Estimated by a model fitted to DFT

1. strontium(111) on a rutile-structured tin dioxide (110) substrate: ML-estimated r²SCAN+rVV10 (remark: this method failed a lab check: a work of adhesion's change between two substrates) separation work 2.54 J/m^2
2. film of lanthanum lutetium oxide (100) on strontium pyroniobate (010): ML-estimated r²SCAN+rVV10 ideal work of separation (W_sep) 1.19 J/m^2
3. Fm-3m Co2MnGa(110) on P4/mmm CoPt(100): ML-estimated r²SCAN+rVV10 ideal work of separation (W_sep) 4.36 J/m^2
4. film of terbium monotelluride (100) on Cs2P3(111): ML-estimated r²SCAN+rVV10 (remark: this method failed a lab check: work of separation) ideal work of separation (W_sep) 0.42 J/m^2
5. film of tungsten disulfide (0001) on calcium hydride bromide (001): ML-estimated r²SCAN+rVV10 ideal work of separation (W_sep) 0.22 J/m^2
6. Pm-3m ScRh3(110) on Pm-3m KMgH3(100): ML-estimated r²SCAN+rVV10 (remark: this method failed a lab check: work of separation) ideal work of separation (W_sep) 1.05 J/m^2
7. Fm-3m Al(110) on I-42d ZnSnAs2(100): ML-estimated r²SCAN+rVV10 (remark: this method failed a lab check: work of separation) ideal work of separation (W_sep) 1.3 J/m^2
8. film of tungsten carbide (10-10) on ScPt3(100): ML-estimated r²SCAN+rVV10 ideal work of separation (W_sep) 4.99 J/m^2